- Zn3PtLi [Cmcm, orthorhombic]: ML-r2SCAN plasma frequency ωp 6.49 eV
- SnCdSe2 [R3m, rhombohedral], (11-20) surface plane: ML-r2SCAN+rVV10 surface formation energy 0.39 J/m2
- Pnma PtSi(100) on P63/mmc Lu(0001): ML-r2SCAN+rVV10 (remark: this method failed a lab check) work of separation 4.14 J/m2
- bilayer GeP2Se6: ML-r2SCAN+rVV10 (remark: this method failed a lab check) work of separation 0.270 J/m2
- B2SO6 [P21/c, monoclinic], at 300 K: ML-r2SCAN monoisotopic lattice thermal conductivity 5.2 W/m·K
- C8H6Mn2O6S3 [P21/m, monoclinic]: ML-r2SCAN+rVV10 conduction-band effective mass 7.2 m_0
- cesium yttrium pyrophosphate (CsYP2O7) [P21/c, monoclinic]: ML-r2SCAN and HSE06 high-frequency relative permittivity 2.48
- BiTaSbO5 [P4/mmm, tetragonal]: ML-r2SCAN+rVV10 estimated VBM–CBM gap 0.00 eV
- CoAc2GeO6 [C2/m, monoclinic]: ML-r2SCAN+U conduction-band effective mass 4.0 m_0
- CrRb3F7 [P4/mbm, tetragonal]: ML-r2SCAN+U+rVV10 (remark: without LO-TO splitting) top zone-centre optical mode 639 1/cm
- amorphous PTeSe (atomic ratio P:Te:Se = 27:19:54): ML-r2SCAN+rVV10 (remark: a learned potential made the glass) elastic modulus (E) 15.5 GPa
- beryllium oxide (BeO) [Pa-3, cubic]: ML-r2SCAN static relative permittivity 8.2
- monolayer PtSe2 on PdBi2: ML-r2SCAN+rVV10 ideal work of separation (unrelaxed) 0.43 J/m2
- Rb3SbTe4 [Pnma, orthorhombic]: ML-r2SCAN+rVV10 E_f -0.84 eV per atom
- AlHgO3 [P-1, triclinic], at 300 K: ML-r2SCAN+U monoisotopic lattice thermal conductivity 6.2 W/m·K
- Ni2In-type Fe2Ge, Ge and Fe on each other's sites, charge: 0: ML-r2SCAN defect formation energy E_form of a closely spaced antisite pair 1.43 eV
- ThRa3Se7 [Fmm2, orthorhombic]: ML-r2SCAN+rVV10 (remark: without LO-TO splitting) top zone-centre optical mode 260 1/cm
- TePt2Al [Pnma], (001) surface: ML-r2SCAN work function 4.55 eV
- amorphous Si–Ti–Ge–O (12 at.% Si, 11 at.% Ti, 10.3 at.% Ge and 66.7 at.% O): ML-r2SCAN (remark: a learned potential made the glass) static dielectric constant 7.49
- PtCoO2 contact to β-Ga2O3(001): ML-r2SCAN interface energy E_int 0.65 J/m2
- Cr6CdS12 [C2/m, monoclinic]: ML-r2SCAN E_f -0.83 eV per atom
- InCd2NaS4 [I-42m, tetragonal], Na antisite on the S site: ML-HSE06 (remark: further charges may be stable) (0/−1) level relative to the valence band maximum 2.45 eV
- CsSiOF3 [P21/c]: ML-r2SCAN+rVV10 G-modulus 11.3 GPa
- OsSc2Si [F-43m, cubic], vacant Os site, in the growth that favours it most: ML-r2SCAN with HSE06 band edges (remark: further charges may be stable) formation energy ΔEf with the Fermi level at the center of the bandgap 0.66 eV